Estimated by a model fitted to DFT

According to estimated r2SCAN+rVV10, cubic Rb2PtCl6 (111) on a cubic Li2S (111) substrate has an interfacial work of separation of 0.4 J/m2.
At the estimated r2SCAN+rVV10 level, cubic Pd13Te3 (111) on a zinc-blende ZnTe (111)B substrate (remark: this method failed a lab check: work of separation) shows an interfacial work of separation of 1.8 J/m2.